Within ML-r²SCAN+rVV10, Sr2GeSiAs4 [I-4] is found to have a ρ_calc of 4.69 g/cm3.

AuCdCuSiSe4 [I-4] was studied in ML-HSEsol, where its ρ_calc equals 6.45 g/cm3.

Within ML-r2SCAN meta-GGA, Pt6Pd3Sc8Hf4Li3 [P1] is found to have a ρ_calc of 9.7 g/cm3.

W3ScZr23BaN31 [Cm] was studied in ML-DFT (PBEsol), where its ρ_calc equals 7.56 g/cm3.